A fitted model's guesses for materials that may not exist (not calculations).

Task: estimate the ML-HSE06 result for a (131) slab of Mg5VO6 (C2/m) (from the bulk band edges).
Answer: IP 2.91 eV

Task: estimate the ML-r2SCAN+rVV10 result for YAuGeTe3 (Cmcm).
Answer: Drude plasma frequency 0.98 eV

Task: estimate the ML-r2SCAN+rVV10 result for the Nb2CS2/1L-ZrSe2 contact.
Answer: unrelaxed interfacial cleavage energy 0.27 J/m2

Task: estimate the ML-r2SCAN result for a (100) slab of lithium indium diphosphate (LiInP2O7) (P21) (from the bulk band edges).
Answer: IP 8.10 eV

Q: What does ML-r2SCAN give for amorphous SiO2/HfO2 with an oxide layer of Al, at 3.6×10¹⁴ cations/cm² (remark: a learned potential made the glass; this method failed a lab check; the HfO2 is largely crystalline)?
A: The ΔVt is 0.200 V.

Task: estimate the ML-r2SCAN result for a (100) slab of La3Au4Sn2 (C2/m).
Answer: WF 2.84 eV

Q: What does ML-r2SCAN+rVV10 give for amorphous B0.82Ca0.14Al0.04O0.99N0.29 (remark: a learned potential made the glass)?
A: The energy of formation ΔEf is -2.27 eV/atom.

Q: What does ML-r2SCAN+rVV10 give for BaCuAlSi2S7 (P61) (at 300 K)?
A: The κL (isotopically pure) is 1.52 W/(m K).

Task: estimate the ML-r2SCAN+rVV10 result for amorphous Ta2O5-TiO2-Bi2O3-Y2O3 (29.1 mol% TiO2, 8.5 mol% Bi2O3 and 6 mol% Y2O3, balance Ta2O5) (remark: a learned potential made the glass).
Answer: energy of formation ΔEf -3.01 eV/atom

Q: What does ML-r2SCAN with HSE06 band edges give for the ScCo–AlN(10-10) interface (remark: this method failed a lab check)?
A: The φBn is 2.38 eV.

Task: estimate the ML-r2SCAN result for a solid solution of phosphorus in copper at a temperature of 750 K.
Answer: GB segregation free energy -0.84 eV

Q: What does ML-r2SCAN give for W7Ga (I4/mmm)?
A: The estimated E_gap is 0.00 eV.